1. Cu3SiTe3 [C2/m]: ML-r²SCAN+rVV10 and r²SCAN electron Fröhlich parameter αe 0.20
2. Au5Cr4Mn [P4/mmm]: ML-r2SCAN meta-GGA density ρ 13 g/cm^3
3. C7H7NO4S [P21/c]: ML-HSE06 hybrid DFT predicted energy gap including spin-orbit interaction 4.1 eV
4. BaGe2NbN5 [Fm-3m]: ML-r²SCAN with spin–orbit coupling α (VB spin splitting) 0.000 eV Å
5. Ga5Si3N9 [Cmce]: ML-r²SCAN shifted to the HSE06 gap optical constant n at 589 nm 2.2
6. TiNiRb2O4 [Pca21]: ML-r²SCAN+U energy change from FM to the most stable non-FM ordering -2 meV per magnetic atom
7. Rh2Mg3Ba4 [P2/m]: ML-r2SCAN meta-GGA imaginary part of the relative permittivity at 633 nm 12
8. AgInTeS [Cc], Ag vacancy, in the growth that favours it most: ML-r²SCAN+rVV10 with HSE06 band edges (remark: further charges may be stable) energy of formation for net charge -1 with the electron chemical potential at the VBM 1.0 eV
9. Ta3N5(110) with a SrZn2P2(0001) overlayer: ML-r²SCAN+rVV10 dipole-induced potential shift at the interface 0.1 eV
10. Lu2YNa3S6 [C2/m]: ML-r²SCAN shifted to the HSE06 gap reciprocal dispersive power 17
11. Hf7K14Ge8Te29Se [Pmmm]: ML-r²SCAN+rVV10 m*_DOS,h 2.4 m0
12. AlTcSi [I4mm], T = 300 K: ML-r2SCAN meta-GGA phonon thermal conductivity for a grain size of 100 nm 16 W/mK